Read every value below as a machine-learned estimate of what the stated method would give, not as a calculation or measurement. Some random noise has been added.

Here the relaxed separation work (lower of the values for leaving the impurity on the film or on the substrate) for Na(110) bonded to rhombohedral perovskite-type LaAlO3(11-20) with 6.2e14 atoms/cm² of Ti in between (remark: not checked against measurements) is given by ML-r2SCAN as 1.0 J/m².
Note that the ML-r2SCAN relaxed work of adhesion for the Ba(110)/tungsten carbide-type MoC(10-10) interface after the addition of 4.7 atoms of S per square nanometre (remark: not checked against measurements) is about 0.73 J/m².
In the case of an interstitial Mo atom at the Si(110) face beneath a layer of Nb3Ga2 (remark: an idealized interface), the segregation energy (best interface site versus semiconductor bulk, negative values favour pile-up) from ML-r2SCAN is -2.90 eV.
Density functional theory with ML-HSE06 puts the capture energy (drop in energy on adding one neutral interstitial to the neutral cluster) for a single AsV defect in germanium after capturing the Ag_i defect at 3.29 eV.
Entry for N at an interstitial site directly beside As at a site normally held by Se in zinc-blende ZnSe: ML-HSE06 neutral binding energy (referenced to the two isolated neutral defects, positive if pairing is favoured) = about 1.9 eV.
With exchange and correlation described by ML-HSE06, the neutral-pair binding energy (positive when the pair is more stable than its separate neutral parts) for the Mo interstitial next to an extra Cu atom between lattice sites in α-Al2O3 is 0.4 eV.
Turning to substitutional Fe on the Mg site immediately neighbouring a single S atom replacing O in rock-salt MgO, the ML-HSE06 neutral-pair binding energy (positive when the pair is more stable than its separate neutral parts) amounts to 0.7 eV.
